Estimated by a model fitted to DFT

surrogate r2SCAN+rVV10 predicts that tetragonal NbRu(101) on a cubic Pd₁₆S₇(110) substrate has a work of separation of 4 J/m².
surrogate r2SCAN+rVV10 predicts that cubic YPt₂(111) on a tetragonal NbTe₄(111) substrate has a work of separation of 2.48 J/m².
surrogate r2SCAN+rVV10 gives cubic YH₂(110) on a rhombohedral CaCN₂(011̄2) substrate (remark: this method failed a lab check: work of separation) a work of separation of 1.43 J/m².
surrogate r2SCAN+rVV10 predicts that P6/mmm SrPd5(10-10) on P63mc ZnO(10-10) (remark: this method failed a lab check: work of separation) has a work of separation of 1.86 J/m².
surrogate r2SCAN+rVV10 gives tetragonal CuMnAs(100) on a hexagonal Hf(101̄1) substrate a work of separation of 3.35 J/m².
surrogate r2SCAN+rVV10 predicts that cubic CoSi₂(111) on a trigonal Sc₂C(0001) substrate has a work of separation of 3.36 J/m².
surrogate r2SCAN+rVV10 predicts that cubic TbHg(111) on an orthorhombic AlGaN₂(110) [wurtzite (10-10)] substrate (remark: this method failed a lab check: work of separation) has a work of separation of 2.41 J/m².
surrogate r2SCAN+rVV10 predicts that hexagonal Co(101̄0) on a trigonal SnS₂(0001) substrate (remark: this method failed a lab check: work of separation) has a work of separation of 1.79 J/m².
surrogate r2SCAN+rVV10 predicts that Fm-3m Co(111) on F-43m InSb(111)B (remark: this method failed a lab check: work of separation) has a work of separation of 2.32 J/m².
surrogate r2SCAN+rVV10 predicts that cubic TmAu(110) on a monoclinic MgWO₄(110) substrate (remark: this method failed a lab check: work of separation) has a work of separation of 1.94 J/m².
surrogate r2SCAN+rVV10 predicts that monoclinic Nb₂Se₃(101̄) on a cubic RbBr(100) substrate (remark: this method failed a lab check: work of separation) has a work of separation of 0.29 J/m².
surrogate r2SCAN+rVV10 predicts that tetragonal ZnGa₂Te₄(100) on a tetragonal MgGeP₂(001) substrate has a work of separation of 1.08 J/m².